CuTiMnSe4 (Imma, #74) | ML-r2SCAN | bare plasma frequency ω_pl 1.98 eV
amorphous Al38Hf33Lu29 oxide | ML-r2SCAN+rVV10 (remark: a learned potential made the glass) | volumetric mass density 7.42 g/cc
La3Y on amorphous SiO2 | ML-r2SCAN (remark: a learned potential made the glass; this method failed a lab check) | effective work function 3.19 eV
YIr2/InGaAs2(110) metal-semiconductor junction | ML-r2SCAN | specific interfacial energy 0.39 J m⁻²
holmium tantalate (11-1) surface (P2/c, #13) | ML-r2SCAN (remark: 4f levels left out) | IP 7.31 eV
Ba2LiMo6P11O44 (C2, #5) | ML-r2SCAN+U | predicted band gap 1.62 eV
La0.48Al0.27Si0.25O1.625 glass | ML-r2SCAN+rVV10 (remark: a learned potential made the glass) | formation energy -3.47 eV/atom
BaPdSb (P63/mmc, #194) | ML-r2SCAN | shear modulus μ 21.2 GPa
NiZrO3 (R-3, #148), migration of the Ni interstitial, ion charge: 2, path: the easiest | ML-r2SCAN+U on a learned potential's paths | activation energy for migration 2.37 eV
Mg2AsN3 (Cmc21, #36), at 300 kelvin | ML-r2SCAN | lattice thermal conductivity without isotope scattering 43 W/(m·K)
Tl3Pd2AuCl6F3 (P-1, #2) | ML-r2SCAN+rVV10 | m_h* 1.95 m₀
InSiS3 (C2/m, #12), O substitutional on S, at the chemical potential limit most favorable to the defect | ML-r2SCAN+rVV10 with HSE06 band edges (remark: further charges may be stable) | defect formation energy at mid-gap 0.90 eV
Ni9V2O12 (C2/m) | ML-r2SCAN+U | predicted band gap 1.27 eV
AgZn2GaO4 (I-42m, #121), N substitutional on O | ML-DD-RSH-CAM (remark: further charges may be stable) | ε(-1/0) − E_v 2.32 eV
LaCe10ScN12 (P-1, #2) | ML-r2SCAN | bare plasma frequency ω_pl 2.09 eV
1L WS2/Sb(0001) | ML-r2SCAN+rVV10 | unrelaxed W_sep 0.25 J m⁻²
Na3CeNp2Se6 (C2/m, #12) | ML-r2SCAN | electronic part of the relative permittivity at the r²SCAN level 6.08
Y6Ga2Si9Pd3 (Pnnm, #58), neutral Y monovacancy, Y-rich limit | ML-r2SCAN | E_f 3.91 eV
Cs3BaHoSn2Te6 (R-3m, #166) | ML-HSE06 (remark: 4f levels left out) | predicted band gap 1.58 eV
MnMo2Be2C4 (R-3m, #166) | ML-r2SCAN | E_f -0.08 eV/atom
rhombohedral CaSnO3(01-12)/orthorhombic PtO2(110) stack | ML-r2SCAN+rVV10 with HSE06 band edges | valence band discontinuity ΔE_v (positive if higher in CaSnO3) -1.12 eV
Al0.125Ga0.875As0.4375P0.5625/InAs0.375P0.625 on GaAs(001) | ML-HSE06 with spin–orbit coupling (remark: this method failed a lab check) | valence band discontinuity ΔE_v (positive if higher in Al0.125Ga0.875As0.4375P0.5625) -0.21 eV
GeO(SO4) (C2/c) | ML-HSE06 with spin-orbit coupling where it matters, over all directions | average electron effective mass 0.55 m₀
HfPOxNy glass (Hf:P = 58:42, O:N = 65:35) | ML-r2SCAN+rVV10 (remark: a learned potential made the glass) | formation energy -2.52 eV/atom
amorphous Si61Pb34Al5 oxide | ML-r2SCAN with HSE06's shift (remark: a learned potential made the glass; this method failed a lab check) | predicted optical band gap (Tauc) 4.37 eV
LiGe2P3 (Cmc21, #36) | ML-HSEsol | predicted band gap 1.78 eV
AgGeSbO5 (C2/c, #15), Ca substitutional on Ag, at the chemical potential limit most favorable to the defect | ML-r2SCAN with HSE06 band edges (remark: further charges may be stable) | defect formation energy at mid-gap 0.07 eV
Cu2MgIn2S5 (001) surface (C222, #21) | ML-r2SCAN | γ_surf 0.57 J m⁻²
Sc2Cu3Zn (P63/mmc, #194) | ML-r2SCAN | bare plasma frequency ω_pl 3.99 eV
Ba2NaZn2GaHgSe6 (I-4) | ML-HSE06 | ion-clamped dielectric constant 6.32
Zr(0001) on top of BeO(10−10) | ML-r2SCAN+rVV10 (remark: this method failed a lab check) | interfacial cleavage energy 1.26 J m⁻²
Ga3PSe2 (R3m, #160) | ML-r2SCAN | predicted band gap 1.35 eV